Machine-learning estimates, not calculations

m-HfO2, substitutional Mo on the Hf site in the first coordination shell of one Sr atom in place of a host Hf atom by ML-predicted HSE06 → binding energy (positive if they attract) (Mo_Hf(+2) + Sr_Hf(-2) → Mo_Hf–Sr_Hf(0)) 1.21 eV
3C-SiC, nearest-neighbor pair of a K_i interstitial and germanium in place of one silicon atom by ML-predicted HSE06 → defect-pair binding energy for Ge_Si(0) + K_i(+1) → Ge_Si–K_i(+1) 0.06 eV
monoclinic ZrO2 (P21/c), Na on Zr's site next to interstitial Cu by surrogate HSE06 → binding energy (positive if they attract) (Fermi level at the host's own trapped hole's level) -0.45 eV
α-Al2O3, N_O substitutional defect next to Mn on the Al sublattice by ML-estimated HSE06 → binding energy of the pair in charge state -2 -0.65 eV